Estimates, from a fitted model

# ML-estimated average atomic volume [Å^3]; ML-estimated thermal conductivity [W/(m K)]
Cs2Ga2Cl7: 32 0.68
RbGdTe2: 38 1.38
DyH5C4SBr2O7: 13.7 1.45
Na2VAgSe4: 26 0.69
Na2NiIO4F: 13.9 1.37
Cs6Cu3Cl10: 34 0.477
ZrMg: 23 26.0
K2Ni3H6S3O16: 10.6 2.48